* Ti0.65Lu0.35O0.73N0.73 glass: ML-r2SCAN+rVV10 (remark: a learned potential made the glass) formation energy per atom (E_form) -2.55 eV per atom
* SnO2-Al2O3-In2O3 glass (molar ratio 58.2:21.3:20.6): ML-r2SCAN+rVV10 (remark: a learned potential made the glass) formation energy per atom (E_form) -2.16 eV per atom
* amorphous Hf37Y35Bi28 oxide: ML-r2SCAN+rVV10 (remark: a learned potential made the glass) formation energy per atom (E_form) -3.17 eV per atom
* amorphous Si89Zr11 oxynitride with 32% N: ML-r2SCAN+rVV10 (remark: a learned potential made the glass) formation energy per atom (E_form) -2.32 eV per atom